Output of a DFT surrogate for real and hypothetical materials

crystal	symmetry	case	method	remark	donor level (+1/0) below E<sub>c</sub> [eV]
AlN	F-43m	Se on N's site	ML-HSE06	further charges may be stable	0.08